non-crystalline titanium tellurium aluminum oxide (Te/(Ti+Te+Al) = 0.27, Al/(Ti+Te+Al) = 0.15)
functional: ML-r2SCAN+rVV10
remark: a learned potential made the glass
elastic modulus (E): 88 GPa

non-crystalline SiC0.068N0.068 (2.412 g/cc)
functional: ML-r2SCAN+rVV10
remark: a learned potential made the glass
elastic modulus (E): 129 GPa

amorphous Sn73Ge27 oxide
functional: ML-r2SCAN+rVV10
remark: a learned potential made the glass
elastic modulus (E): 108 GPa

a-Fe-Sn-Si (18 at.% Sn and 15 at.% Si, balance Fe)
functional: ML-DFT-r2SCAN
remark: a learned potential made the glass; the modulus is about 15% above a fully relaxed glass's
elastic modulus (E): 111 GPa

non-crystalline Ge-Te-Se-Si (31 at.% Te, 14 at.% Se and 8 at.% Si, balance Ge)
functional: ML-r2SCAN+rVV10
remark: a learned potential made the glass
elastic modulus (E): 33.5 GPa

non-crystalline indium tin gallium silicon oxide (Ga/(In+Sn+Ga+Si) = 0.21, Sn/(In+Sn+Ga+Si) = 0.2, Si/(In+Sn+Ga+Si) = 0.03)
functional: ML-r2SCAN+rVV10
remark: a learned potential made the glass
elastic modulus (E): 112 GPa

non-crystalline Ni-B-Te (21 at.% B and 14 at.% Te, balance Ni)
functional: ML-DFT-r2SCAN
remark: a learned potential made the glass; the modulus is about 15% above a fully relaxed glass's
elastic modulus (E): 89 GPa

non-crystalline Ge-Te-Se (25 at.% Te and 23 at.% Se, balance Ge)
functional: ML-r2SCAN+rVV10
remark: a learned potential made the glass
elastic modulus (E): 31.5 GPa